* melt-quenched amorphous Ti-Sr-P-B-O (cation ratio Ti:Sr:P:B = 56:27:9:8): ML-r2SCAN+rVV10 (remark: a learned potential made the glass) mass density ρ_m 3.83 g/cm^3
* ZrRh3/O-terminated diamond(001) Schottky contact: ML-r2SCAN with HSE06 band edges (remark: this method failed a lab check) n-type Schottky barrier height 3.45 eV
* ZnSe0.4375Te0.5625/CdS0.25Se0.75 on AlP(001): ML-HSE06+SOC (remark: this method failed a lab check) barrier height for holes going from ZnSe0.4375Te0.5625 to CdS0.25Se0.75 0.75 eV
* melt-quenched amorphous ITZO (In:Zn:Sn = 89:7:4): ML-DFT (r2SCAN) (remark: a learned potential made the glass) zero-frequency dielectric constant 15.9
* Fe2Ta(AsO4)3 (P321, trigonal): ML-r2SCAN+U effective mass of holes 30.4 m₀
* body-centered tetragonal In(101) on α2-Ti3Al(0001): ML-r2SCAN+rVV10 (remark: this method failed a lab check) work of separation per unit area 2.51 J/m²
* TiGa3Si2 (Pmmn, orthorhombic): ML-hybrid DFT (HSE06) predicted E_g 0.00 eV
* Bi2CuInO6 (P1, triclinic): ML-r2SCAN+rVV10 effective mass of holes 2.56 m₀